{"formula": "triclinic Mg4ZrN4", "sg": "P-1, No. 2", "case": "cobalt-on-zirconium substitution", "xc": "ML-HSE", "remark": "further charges may be stable", "(0/−) level relative to the valence band maximum [eV]": 1.23}
{"formula": "C12H10CoN8", "sg": "P-1", "case": "V on Co's site", "xc": "ML-HSE", "remark": "further charges may be stable", "(0/−) level relative to the valence band maximum [eV]": 3.36}